Calculated results with some random noise added

hcp titanium in P6_3/mmc, migration of the Ga_Ti–V_Ti pair
functional: approximate r²SCAN
migration barrier (within the (0 0 1) plane): 0.85 eV

C in Fd-3m, P on C's site next to S on C's site
functional: approximate HSE06
binding energy (positive if they attract) (P_C(+1) + S_C(0) → P_C–S_C(+1)): 0.11 eV